At the ML-HSE06 level, V5Ni2Ge5Se8S8 in P-42m shows an estimated band gap of 0.8 eV. At the ML-HSE06 level, monoclinic CaPS3 in P2_1/c, monoclinic shows an estimated band gap of 4.2 eV. At the ML-HSE06 level, orthorhombic N48U23Zr in C222, orthorhombic shows an estimated band gap of 0.6 eV. At the ML-HSE06 level, monoclinic Ca3Fe5La5Nb5O30Sr2 in Pc, monoclinic shows an estimated band gap of 1.9 eV.